Provenance: each value below was estimated by a machine-learned model emulating the named method, and none was calculated or measured. Some random noise has been added.

The ML-estimated r2SCAN number for the segregation energy (best interface site versus semiconductor bulk, negative values favour pile-up) of the Mg_Si substitutional defect at an interface site in the EuSi2/Si(001) stack (remark: an idealized interface) is -3.26 eV.
This section concerns the nearest-neighbour pair of P substituting for O and a single C atom replacing Ga in β-Ga2O3, whose neutral-pair binding energy (positive when the pair is more stable than its separate neutral parts) in ML-estimated HSE06 is 1.9 eV.
Estimated neutral-pair binding energy for one Ag atom in place of a host Ge atom in the first coordination shell of the Zn_i defect in Ge (Fd-3m) (ML-estimated HSE06): about 1.8 eV.
For the 1NN complex of Ag at an interstitial site with the Zr-on-Ge substitution in SiGe, the neutral-pair binding energy (positive when the pair is more stable than its separate neutral parts) at the ML-estimated HSE06 level of theory is about 2.16 eV.
Turning to a film of Ru(0001) on CrB-type TaB(111) with 1.3e15 B atoms per square centimetre at the interface (remark: not checked against measurements), the ML-estimated r2SCAN relaxed work of adhesion amounts to 4.2 J/m2.
Next is the interface between Ir(111) and BaO-ended BaSnO3(001) (cubic perovskite structure) containing Cr impurities at 1.4e15 cm⁻² (remark: not checked against measurements), where ML-estimated r2SCAN puts the work of separation after relaxation at 1.4 J/m².
This section concerns a pair of adjacent defects in wurtzite AlN comprising Sr on the Al sublattice and the V_Al defect, whose neutral-pair binding energy (positive when the pair is more stable than its separate neutral parts) in ML-estimated HSE06 is 1.6 eV.
The total binding energy (fully separated minus clustered, neutral charge states throughout) obtained with ML-estimated HSE06 for a monovacancy with one Zn and two S substituted in its first shell in Si (Fd-3m) is about 7.16 eV.
